Values estimated by a neural network for materials that may not exist (not calculations)

Calculations on AgMg(110) on TaN(11−20) (ε-TaN structure) with ML-r2SCAN+rVV10 (remark: this method failed a lab check) yield a work of separation (WoS) of 1.57 J m-2.
With ML-r2SCAN+rVV10, we obtain for W(110)/CrB-structured VB(111) (remark: this method failed a lab check) a work of separation (WoS) of 5.69 J m-2.
With ML-r2SCAN+rVV10, we obtain for Ti(0001) on LiGaO2(010) (β-NaFeO2 structure) (remark: this method failed a lab check) a work of separation (WoS) of 3.23 J m-2.
With ML-r2SCAN+rVV10, we obtain for Pt₃Sn(111)/SiC(110) (zinc blende type) (remark: this method failed a lab check) a work of separation (WoS) of 3.19 J m-2.
Calculations on Sr(111)/FeB-structured TiB(210) with ML-r2SCAN+rVV10 (remark: this method failed a lab check) yield a work of separation (WoS) of 1.82 J m-2.
Calculations on W(110)/ZrO₂(110) (polar orthorhombic hafnia type) with ML-r2SCAN+rVV10 (remark: this method failed a lab check) yield a work of separation (WoS) of 2.06 J m-2.
Calculations on Zr(0001)/rock salt-structured LiCl(110) with ML-r2SCAN+rVV10 (remark: this method failed a lab check) yield a work of separation (WoS) of 0.85 J m-2.
With ML-r2SCAN+rVV10, we obtain for V(110) on B-ended MoB2(0001) (rhombohedral MoB2 structure) (remark: this method failed a lab check) a work of separation (WoS) of 6.01 J m-2.
Calculations on Zn(0001)/fluorite-structured CdF₂(110) with ML-r2SCAN+rVV10 (remark: this method failed a lab check) yield a work of separation (WoS) of 0.81 J m-2.
With ML-r2SCAN+rVV10, we obtain for Pt(001)/pseudobrookite-structured Ta₃N₅(110) (remark: this method failed a lab check) a work of separation (WoS) of 2.15 J m-2.
With ML-r2SCAN+rVV10, we obtain for Fe(110)/FeSi-structured CoSi(110) (remark: this method failed a lab check) a work of separation (WoS) of 3.97 J m-2.
Calculations on Ni(001)/tugarinovite-structured WO₂(111) with ML-r2SCAN+rVV10 (remark: this method failed a lab check) yield a work of separation (WoS) of 2.39 J m-2.
With ML-r2SCAN+rVV10, we obtain for TiAl(101)/B-terminated CuAl2-structured Mo₂B(001) (remark: this method failed a lab check) a work of separation (WoS) of 4.39 J m-2.
With ML-r2SCAN+rVV10, we obtain for Cu(111) on NbC(001) (rock salt structure) (remark: this method failed a lab check) a work of separation (WoS) of 2.38 J m-2.
With ML-r2SCAN+rVV10, we obtain for W(110)/rock salt-structured CaO(001) (remark: this method failed a lab check) a work of separation (WoS) of 1.14 J m-2.
Calculations on Al(001)/wurtzite-structured ZnO(101̄0) with ML-r2SCAN+rVV10 (remark: this method failed a lab check) yield a work of separation (WoS) of 1.74 J m-2.
With ML-r2SCAN+rVV10, we obtain for Ta(110)/In₂O₃(011̄2) (corundum type) (remark: this method failed a lab check) a work of separation (WoS) of 3.61 J m-2.
With ML-r2SCAN+rVV10, we obtain for Ni(001)/spinel-structured ZnGa₂O₄(001) (remark: this method failed a lab check) a work of separation (WoS) of 1.67 J m-2.
With ML-r2SCAN+rVV10, we obtain for Cu(001)/ZrO₂(001) (baddeleyite type) (remark: this method failed a lab check) a work of separation (WoS) of 1.20 J m-2.
Calculations on Zr(0001)/ruthenium diboride-structured OsB₂(210) with ML-r2SCAN+rVV10 (remark: this method failed a lab check) yield a work of separation (WoS) of 4.70 J m-2.
Calculations on Cu(111)/Mg-terminated aluminium diboride-structured MgB₂(0001) with ML-r2SCAN+rVV10 (remark: this method failed a lab check) yield a work of separation (WoS) of 2.89 J m-2.
With ML-r2SCAN+rVV10, we obtain for Ga(010)/fluorite-structured PbF₂(111) (remark: this method failed a lab check) a work of separation (WoS) of 0.53 J m-2.
With ML-r2SCAN+rVV10, we obtain for Fe(110) on B-ended MoB2(0001) (rhombohedral MoB2 structure) (remark: this method failed a lab check) a work of separation (WoS) of 4.71 J m-2.
Calculations on Ru(0001)/SiC(112̄0) (4H type) with ML-r2SCAN+rVV10 (remark: this method failed a lab check) yield a work of separation (WoS) of 3.60 J m-2.